Estimates, from a fitted model

# ML-estimated band-gap energy [electron volts]; ML-estimated formation enthalpy [eV/atom]
MnZr2S6 is 1.47, -1.47
Co0.2ZnHg2.8S2Cl4 is 2.43, -0.81
Na0.45K0.05SiPb1.75S4 is 2.25, -0.75
CuBVS5 (P3121, no. 152) is 1.18, -0.64
LiGa0.63In0.37Te2 is 1.82, -0.70
ZnAg2GeS4 is 2.54, -0.49
K2MnS2O6 is 4.88, -1.89
K2CdSi3O8 is 5.70, -2.75
Na2Cd3S4 is 2.71, -0.93
Ta0.4Zr1.6PdS6 is 1.09, -1.23
Al6ZnTe3Fe2O9 is 2.45, -2.35
Bi5Pt6Cl7 is 0.87, -0.54
In3.9Sc0.1S5 is 1.04, -0.71
CsO2Tl is 2.31, -1.13
Fe0.4Mn2.6V2Si3O12 is 2.24, -2.67
Fe0.17Zr0.9Hf0.1S2 is 0.75, -1.71
Ge0.4Sr0.6Se (Pnma, no. 62) is 1.75, -1.43
Li0.3Na0.7AsSe2 is 1.70, -0.61
CsCd2Br3 is 3.21, -1.23
TlLaTe2 is 1.26, -1.25
BaCdGeS4 is 3.31, -1.20
CuAsPbSe2.11S0.89 is 1.22, -0.30
TbV1.8P0.2ScO8 (I41/amd) is 3.44, -3.13
Lu0.7Nd0.3VO4 (I41/amd, no. 141) is 3.61, -3.14